Approximate values from a learned model for real and hypothetical materials:

| Formula | Space group | System | Theory | Remark | Result |
|---|---|---|---|---|---|
| Al1 O3 Sb1 | R3m, rhombohedral | - | ML-r2SCAN+U+rVV10 | - | modulus of rigidity (G) 63 GPa |
| sodium(110)/titanium dioxide (001) (anatase type) interface | - | - | ML-r2SCAN+rVV10 with HSE06 band edges | - | n-type Schottky barrier height -0.1 eV |
| Bi2 S2 Te1 | R3m, rhombohedral | F dopant on a Te site | ML-HSE06 | further charges may be stable | (+1/0) thermodynamic transition level above the valence band edge 1.2 eV |
| Sc2GeS | P4/nmm | - | ML-r2SCAN | - | resistivity ρ at 300 K 31 uOhm cm |